Estimates, from a fitted model

For each compound: ML-estimated volume per atom [Å³]; ML-estimated Young's modulus [GPa]; ML-estimated Debye temperature [kelvins]
Ba$_{1.98}$Co$_{0.02}$MgSr$_{6}$Cl$_{6}$O$_{6}$: 20.9, 75, 303
Rb3BiTe3: 43.9, 17.2, 115
Ca2 O6 Ti1 Zn1: 11.41, 184, 526
B2 In1 La1 O6: 11.72, 138, 456
Ca3 In2 O12 Zr3: 12.87, 196, 525
Ag7 Fe3 O15 Pb1 Ti3: 12.89, 99, 307
Cs1 Ga1 O6 Si2: 15.66, 80, 389
Al2 H5 O6 S2 Se8: 16.82, 32.6, 244
monoclinic Ba1 Ca1 F7 Fe1 (P2/c): 14.07, 69, 337
cubic Br2 Cs2 F4 Ge1 (Fm$\bar{3}$m): 26.2, 14.5, 133
Co1 N2 Na1: 11.85, 121, 445
F6 Ir1 Na2: 13.23, 46.9, 279
cubic Fe$_{0.25}$Al$_{0.75}$O$_{2}$ (Fm$\bar{3}$m): 10.19, 240, 757
In2 S11 Se4: 25.4, 23.9, 179
SrLu$_{2}$O$_{4}$ (strontium lutetium oxide): 14.02, 177, 388
trigonal K$_{0.3}$Li$_{2.7}$ReO$_{5}$ (P3$_{1}$): 11.42, 80, 380
Ag1 H4 N3 O2 S2: 12.23, 18.3, 225
C$_{8}$H$_{7}$NbO$_{2}$Ru: 11.52, 25.1, 285
Cs1 O6 Ta4: 13.55, 252, 372
Ag1 Gd1 Pt2: 18.31, 143, 234
CuZnV2O7: 12.38, 89, 391
Rb1 S7 Si6: 23.7, 35.6, 277
Ge1 Te4 Tl2 Zn1: 30.2, 29.2, 138
Er6FN3S4: 18.87, 132, 300
YLiGe2: 19.48, 99, 337
C$_{12}$H$_{4}$Br$_{4}$O$_{2}$S$_{4}$: 15.89, 14.0, 196
Y$_{2}$H$_{10}$B$_{13}$C$_{4}$SiO$_{29}$: 11.13, 66, 480
B5 Er1 Ni1 O10: 8.58, 267, 765
Eu2 Fe3 Si5: 16.49, 168, 376
RbClO2F2: 18.21, 15.4, 178
Co1 N2 Zr1: 10.91, 300, 543
Cd1 H4 K2 O10 S2: 12.08, 40.3, 319